These calculated values have been blurred a little, so none is exact.

The approximate r2SCAN+rVV10 with HSE06 band edges conduction-band offset (ZrSe3 minus InSe) for a ZrSe3/InSe heterobilayer is -0.82 eV.
[approximate r2SCAN+rVV10 with HSE06 band edges] The conduction-band offset (PdSe2 minus PtSSe) for a PdSe2/PtSSe heterobilayer is about 0.15 eV.
For a MoSeTe/PdSe2 heterobilayer, the conduction-band offset (MoSeTe minus PdSe2) at the approximate r2SCAN+rVV10 with HSE06 band edges level of theory is 0.2 eV.
Evaluating the conduction-band offset (Mo0.75W0.25Te2 minus MgAl2Se4) for a Mo0.75W0.25Te2/MgAl2Se4 heterobilayer with approximate r2SCAN+rVV10 with HSE06 band edges gives about -0.4 eV.
Within the approximate r2SCAN+rVV10 with HSE06 band edges approximation, the conduction-band offset (WTeSe minus Mo0.5W0.5S2) for WTeSe on Mo0.5W0.5S2 takes the value about -0.48 eV.
For a PbO/ZnPS3 heterobilayer, the conduction-band offset (PbO minus ZnPS3) expected from approximate r2SCAN+rVV10 with HSE06 band edges is about 1.68 eV.
According to approximate r2SCAN+rVV10 with HSE06 band edges, the conduction-band offset (PtSeTe minus HfS2) for a PtSeTe/HfS2 heterobilayer (remark: unreliable, as it has next to no gap) equals about 1.0 eV.
If approximate r2SCAN+rVV10 with HSE06 band edges is used for a HfS2/PdSe2 heterobilayer, the resulting conduction-band offset (HfS2 minus PdSe2) is about -1.29 eV.
This section concerns a Mo0.5W0.5S2/GeI2 heterobilayer, whose conduction-band offset (Mo0.5W0.5S2 minus GeI2) in approximate r2SCAN+rVV10 with HSE06 band edges is -0.72 eV.
The conduction-band offset (PbO minus Sb2Te2Se) that approximate r2SCAN+rVV10 with HSE06 band edges assigns to a PbO/Sb2Te2Se heterobilayer is 2.4 eV.
